Neural-network predictions (not calculations):

We ran ML-r2SCAN+rVV10 on Fm-3m LiH(100) on Im-3m W(100) (remark: this method failed a lab check) and found that its interfacial work of separation is 2.25 J m-2.
We ran ML-r2SCAN+rVV10 on cubic PbSe(111) on tetragonal GeO₂(101) (remark: this method failed a lab check) and found that its interfacial work of separation is 0.35 J m-2.
When R-3m KErS2(0001) on I-42d CuInSe2(101) is calculated with ML-r2SCAN+rVV10 (remark: this method failed a lab check), the interfacial work of separation is 0.30 J m-2.
We ran ML-r2SCAN+rVV10 on β-Ta₂N(0001) on rhombohedral RbDyS₂(11-20) (remark: this method failed a lab check) and found that its interfacial work of separation is 1.52 J m-2.
When hexagonal LiPd(10-10) on rock-salt HoS(100) is calculated with ML-r2SCAN+rVV10 (remark: this method failed a lab check), the interfacial work of separation is 2.23 J m-2.
We ran ML-r2SCAN+rVV10 on hexagonal Ru(10-10) on rock-salt NdS(100) (remark: this method failed a lab check) and found that its interfacial work of separation is 2.63 J m-2.
We ran ML-r2SCAN+rVV10 on Pn-3m SiC2N4(110) on Fd-3m LiZn(111) (remark: this method failed a lab check) and found that its interfacial work of separation is 0.78 J m-2.
When Ibam Ba2ZnSb2(110) on R-3m B6O(01-12) is calculated with ML-r2SCAN+rVV10 (remark: this method failed a lab check), the interfacial work of separation is 1.44 J m-2.
We ran ML-r2SCAN+rVV10 on tetragonal Pd₄Se(001) on tetragonal Ga₂AsP(100) [zincblende (110)] (remark: this method failed a lab check) and found that its interfacial work of separation is 2.62 J m-2.
When I41/amd YSi2(001) on P63/mmc Ru(10-10) is calculated with ML-r2SCAN+rVV10 (remark: this method failed a lab check), the interfacial work of separation is 4.88 J m-2.
We ran ML-r2SCAN+rVV10 on tetragonal CdSiAs₂(101) on hexagonal CdS(0001)A (remark: this method failed a lab check) and found that its interfacial work of separation is 0.78 J m-2.
When fcc Al(111) on orthorhombic HfGeTe₄(010) is calculated with ML-r2SCAN+rVV10 (remark: this method failed a lab check), the interfacial work of separation is 0.44 J m-2.
When Im-3m Li(110) on P6222 NbGe2(0001), fit 3 is calculated with ML-r2SCAN+rVV10 (remark: this method failed a lab check), the interfacial work of separation is 2.00 J m-2.
We ran ML-r2SCAN+rVV10 on trigonal CaZn₂As₂(0001) on InSe(0001) (P6₃/mmc) (remark: this method failed a lab check) and found that its interfacial work of separation is 0.36 J m-2.
When orthorhombic YGe(010) on monoclinic AsS₂(100) is calculated with ML-r2SCAN+rVV10 (remark: this method failed a lab check), the interfacial work of separation is 2.12 J m-2.
We ran ML-r2SCAN+rVV10 on cubic TiW(100) [bcc (100)] on fcc Cr(100) (remark: this method failed a lab check) and found that its interfacial work of separation is 4.59 J m-2.
We ran ML-r2SCAN+rVV10 on cubic Sr₃SnO(100) on rock-salt NiO(100) (remark: this method failed a lab check) and found that its interfacial work of separation is 1.36 J m-2.
When Fd-3m TiW(100) [bcc (100)] on I4/mmm Cs2HgO2(001) is calculated with ML-r2SCAN+rVV10 (remark: this method failed a lab check), the interfacial work of separation is 0.66 J m-2.
We ran ML-r2SCAN+rVV10 on cubic YZn(100) on trigonal GaAsO₄(0001) (remark: this method failed a lab check) and found that its interfacial work of separation is 4.16 J m-2.
We ran ML-r2SCAN+rVV10 on α-MoGe₂(001) on cubic CeO₂(111) (remark: this method failed a lab check) and found that its interfacial work of separation is 1.94 J m-2.
When monoclinic Bi₂O₃(010) on rhombohedral BiAlO₃(11-20) is calculated with ML-r2SCAN+rVV10 (remark: this method failed a lab check), the interfacial work of separation is 1.03 J m-2.
When orthorhombic BaZnF₄(010) on monoclinic TaON(11-1) is calculated with ML-r2SCAN+rVV10 (remark: this method failed a lab check), the interfacial work of separation is 0.82 J m-2.
When Fm-3m Co(111) on F-43m CdTe(111)B is calculated with ML-r2SCAN+rVV10 (remark: this method failed a lab check), the interfacial work of separation is 1.70 J m-2.
When orthorhombic Sr₂SnS₄(010) on tetragonal CuGaSe₂(101) is calculated with ML-r2SCAN+rVV10 (remark: this method failed a lab check), the interfacial work of separation is 0.65 J m-2.
We ran ML-r2SCAN+rVV10 on cubic CuBr(110) on orthorhombic AlInN₂(100) [wurtzite (11-20)] (remark: this method failed a lab check) and found that its interfacial work of separation is 1.03 J m-2.
We ran ML-r2SCAN+rVV10 on monoclinic PaOBr₃(001) on hexagonal NaO(10-10) (remark: this method failed a lab check) and found that its interfacial work of separation is 0.49 J m-2.
We ran ML-r2SCAN+rVV10 on orthorhombic BaTiO₃(010) on monoclinic Te₂O₅(001), lattice match 3 (remark: this method failed a lab check) and found that its interfacial work of separation is 1.34 J m-2.
When α-Pt₂Si(100) on Ruddlesden-Popper Ba₂ZrS₄(001) is calculated with ML-r2SCAN+rVV10 (remark: this method failed a lab check), the interfacial work of separation is 1.16 J m-2.
When cubic CoSi(100) on SiO₂(110) (I-42d), lattice match 4 is calculated with ML-r2SCAN+rVV10 (remark: this method failed a lab check), the interfacial work of separation is 1.56 J m-2.
When cubic V₃Sn(100) on α-V₃S(101) is calculated with ML-r2SCAN+rVV10 (remark: this method failed a lab check), the interfacial work of separation is 4.27 J m-2.
When cubic YH₂(111) on tetragonal Pt₃Ge(101), lattice match 2 is calculated with ML-r2SCAN+rVV10 (remark: this method failed a lab check), the interfacial work of separation is 2.95 J m-2.
When orthorhombic IrGe(001) on cubic AlP(110) is calculated with ML-r2SCAN+rVV10 (remark: this method failed a lab check), the interfacial work of separation is 1.70 J m-2.